Surrogate-model predictions

Crystal & Symmetry & Case & Functional & Remark & Result \\
\hline
zinc-blende ZnSe & - & nearest-neighbor pair of Nb replacing a Zn atom and substitutional Lu on the Zn sublattice & ML-estimated HSE06 & - & stabilization energy of the pair in Lu_Zn(+1) + Nb_Zn(0) → Lu_Zn–Nb_Zn(+1) 0.16 eV \\
cubic GaAs & - & nearest-neighbour pair of substitutional N on the As site and substitutional F on the As site & ML-estimated HSE06 & - & binding energy evaluated at mid-gap 0.34 eV \\
diamond cubic Si & - & Co_i-H_i pair & ML-predicted HSE06 & - & binding energy for Co_i(+1) + H_i(-1) → Co_i–H_i(0) 1.27 eV \\
bixbyite Sc2O3 & - & nearest-neighbour pair of Na occupying one Sc site and a vacancy left by a missing O atom & estimated HSE06 & - & complex binding energy, Na_Sc(-2) + v_O(+1) → Na_Sc–v_O(-1) 0.89 eV \\
theta-Al2O3 & - & Ba on Al's site next to interstitial Li & ML-predicted HSE06 & - & binding energy associated with Ba_Al(+1) + Li_i(+1) → Ba_Al–Li_i(+2) 0.07 eV \\
zinc-blende AlAs & - & Be atom occupying an Al site paired with Nb replacing an Al atom & ML-HSE06 & - & binding energy of the complex formed via Be_Al(-1) + Nb_Al(+1) → Be_Al–Nb_Al(0) 0.41 eV \\
ferroelectric orthorhombic HfO2 & - & Mo_Hf substitutional defect in the first coordination shell of a single Hf vacancy & ML-predicted HSE06 & - & binding energy (positive if they attract) (Fermi level at the conduction band's bottom) -1.85 eV \\
rhombohedral LaAlO3 & - & Na_Al-H_i pair & estimated HSE06 & shallow levels aren't counted & +1/0 thermodynamic level (from VBM) 0.82 eV \\
germanium & - & interstitial N atom directly beside Sb occupying one Ge site & ML-predicted HSE06 & - & energy lowering upon pairing, Sb_Ge(+1) + N_i(+1) → Sb_Ge–N_i(+2) -0.05 eV \\
bulk hexagonal BN & - & Ga_B-B_i pair & surrogate HSE06 & shallow levels aren't counted & +2/+1 level below the conduction band minimum 4.64 eV \\
bixbyite In2O3 & - & nearest-neighbour configuration of interstitial O and Y on the In sublattice & ML-predicted HSE06 & shallow levels aren't counted & ε(0/-2) − E_V 2.44 eV \\
zinc-blende ZnTe & - & nearest-neighbour pair of the Cu_i defect and the Ag_Zn substitutional defect & estimated HSE06 & - & E_B (neutral) 2.42 eV \\
HfZrO4 & Pc & La_Zr-C_i complex, an ordered alloy & ML-predicted HSE06 & - & neutral binding energy 2.96 eV \\
BAs & F-43m & migration of interstitial N, zinc-blende, charge 0 & ML-estimated r2SCAN & - & migration barrier 1.36 eV \\
bulk 2H-MoS2 & - & nearest-neighbour pair of a single Zn atom replacing Mo and a single Cu atom replacing Mo & ML-estimated HSE06 & shallow levels aren't counted & transition level above valence band (0/-1) 0.19 eV \\
SiGe, ordered as zinc blende (the real alloy is random) & - & Sb_Ge substitutional defect and the Sr_Si substitutional defect on neighbouring sites & surrogate HSE06 & shallow levels aren't counted & depth of the 0/-1 level below the CBM 0.63 eV \\
LiTaO3 & R3c & mobile interstitial Hf with charge +4, rhombohedral & ML-predicted r2SCAN & - & kinetic barrier to long-range diffusion 3.6 eV \\
SiC & - & Co_i carrying total charge +1, 3C & estimated HSE06 & - & activation energy for migration 2.78 eV \\
zinc-blende ZnS & - & N interstitial beside Sn at a Zn site & ML-HSE06 & - & E_B (neutral) 1.44 eV \\
hafnon (HfSiO4) & - & Re_Hf-Sr_Hf complex & ML-predicted HSE06 & shallow levels aren't counted & transition level above valence band (0/-1) 3.09 eV \\
Si2N2O & Cmc21 & S interstitial, q = +2, orthorhombic & estimated r2SCAN & - & migration barrier 0.94 eV \\
α-CaF2 & - & Ta substituting for Ca and a vacant Ca site on neighbouring sites & ML-predicted HSE06 & - & binding energy, neutral complex from neutral partners 11.2 eV \\
hexagonal La2O3 & - & single La interstitial immediately neighbouring one C atom in place of a host O atom & ML-estimated HSE06 & shallow levels aren't counted & (+7/+5) level measured from the valence band maximum 2.38 eV \\
α-SnO & P4/nmm & As_O-Sc_Sn pair & surrogate HSE06 & shallow levels aren't counted & energy of the +1/0 transition above the valence band top 0.12 eV \\